ML-r2SCAN predicts that LaLi$_{2}$NaP$_{2}$ in P$\bar{3}$m1 (remark: without LO-TO splitting) has a highest optical phonon frequency at Γ of 395 cm-1.

ML-r2SCAN+rVV10 predicts that a dilute Sb solute in carbon in P6$_{3}$/mmc has a heat of solution ΔH$_{sol}$ from the pure element of 7.29 eV.

an ML model of the study of a defect (r2SCAN, against HSE06's band edges, with one trapped carrier's self-interaction removed) predicts that an interstitial Be atom in O$_{6}$Sc$_{2}$W in P2$_{1}$2$_{1}$2$_{1}$ (remark: further charges may be stable) has a defect formation energy at mid-gap under the most favorable growth conditions of -1.07 eV.

ML-r2SCAN gives As$_{3}$NaO$_{12}$Zn$_{4}$ in Pnnm a low-frequency dielectric constant of 9.2.

ML-HSE06 gives Sb2WO5 in P21/c an electronic part of the relative permittivity (ε$_{el}$) of 5.44.

ML-r2SCAN+rVV10 gives CaCl$_{6}$PbRb$_{2}$ in P$\bar{1}$ a valence-band hole effective mass of 2.21 mₑ.

ML-r2SCAN gives a neutral Ti vacancy in Al$_{3}$Co$_{10}$Ga$_{2}$Ti$_{5}$ in Cm (Ti-rich) a ΔE$_{f}$ of 2.72 eV.

ML-r2SCAN gives LaIr5 on Si(001) an interface energy of -1.68 J m⁻².

ML-r2SCAN+rVV10 gives CuZn(110) on top of Li$_{2}$O(111) (remark: this method failed a lab check) an interfacial work of separation of 0.53 J m⁻².

ML-r2SCAN+rVV10 gives Mg$_{3}$Sb$_{2}$Te(111) in C2/m an E$_{surf}$ of 0.43 J m⁻².

ML-r2SCAN+rVV10 gives a (001)-oriented surface of Ba3NaAlBAsO5 in #2 an E$_{surf}$ of 0.74 J m⁻².

ML-HSE06 gives Au on Ba's site in BaAu2O4 in I41/a (remark: further charges may be stable) a charge-state transition level (0/−) referenced to the VBM of 1.41 eV.

ML-r2SCAN+U predicts that Bi$_{2}$GdS$_{6}$Ti in P4$_{1}$ has a predicted band gap E$_{g}$ of 0.89 eV.

ML-r2SCAN+rVV10 predicts that bilayer HfNCl (remark: this method failed a lab check) has a work of adhesion of 0.251 J m⁻².

ML-r2SCAN with HSE06 band edges predicts that Ir on 3C-SiC(001) (remark: this method failed a lab check) has a barrier height Φ$_{Bn}$ of 0.85 eV.

an ML model of a dielectric-dependent hybrid+SOC predicts that the interface of Ba$_{x}$Sr$_{1-x}$TiO$_{3}$ (x = 0.5) with SrZr$_{x}$Sn$_{1-x}$O$_{3}$ (x = 0.5) on a (001) SrZrO$_{3}$ substrate (remark: this method failed a lab check) has a barrier height for holes going from Ba$_{0.5}$Sr$_{0.5}$TiO$_{3}$ to SrZr$_{0.5}$Sn$_{0.5}$O$_{3}$ of 1.10 eV.

ML-HSE06 gives an O-for-P substitution in CdInPS in R3m (remark: further charges may be stable) a charge-state transition level (+/0) referenced to the VBM of 1.51 eV.

ML-r2SCAN gives Ba$_{2}$MnN$_{5}$Na$_{4}$Zn(11$\bar{1}$) in C2/c an ionization potential (IP) of 1.86 eV.

ML-r2SCANh gives MnFeS3 in P21/m (remark: without LO-TO splitting) a highest optical phonon frequency at Γ of 368 cm-1.

ML-r2SCAN+rVV10 predicts that amorphous SiO$_{2}$–Nb$_{2}$O$_{5}$–La$_{2}$O$_{3}$ (71.8 mol% SiO$_{2}$, 16 mol% Nb$_{2}$O$_{5}$, 12.2 mol% La$_{2}$O$_{3}$) (remark: a learned potential made the glass) has an E of 65 GPa.

ML-r2SCAN gives La$_{3}$O$_{7}$Ta in Cmcm an E$_{f}$ of -3.65 eV atom⁻¹.

ML-PBEsol gives Cu$_{4}$Ir$_{3}$Ni$_{4}$PrZr$_{4}$ in P3m1 an incompressibility of 171 GPa.

ML-r2SCAN gives a dilute Al solute in fcc metallic rhodium a heat of solution ΔH$_{sol}$ from the pure element of -2.01 eV.

ML-HSE06 predicts that Cu2Ir2Si3P4Se4 in P-4 has a predicted band gap E$_{g}$ of 1.54 eV.

ML-r2SCAN+rVV10 predicts that Bi$_{6}$O$_{17}$Ta$_{2}$TeTl$_{2}$(011) in P2 has an ionization potential (IP) of 5.44 eV.

ML-RPBE predicts that the (111) surface of Ir10GaB3 in Fm-3m has a ΔE_N (RPBE) of -0.28 eV.

ML-r2SCAN predicts that HfIrMg(110) in F$\bar{4}$3m has a work function φ of 3.80 eV.

ML-r2SCAN gives Ge$_{6}$Nb in Cmcm a predicted band gap E$_{g}$ of 0.00 eV.

ML-r2SCAN predicts that Sr and Au on each other's sites in AuSr$_{3}$Zn in Pmmn (charge: 0) has a formation energy of a pair of neighbouring anti-site defects of 1.98 eV.

ML-r2SCAN gives NiAs2 on Si(110), with segregated As an interface energy of 0.72 J m⁻².

ML-r2SCAN gives K2RbHfOF5 in I4mm an electron effective mass m* of 0.56 mₑ.

ML-r2SCAN predicts that Fe$_{2}$Mo$_{3}$NNi in Fd$\bar{3}$m has an E$_{f}$ of -0.18 eV atom⁻¹.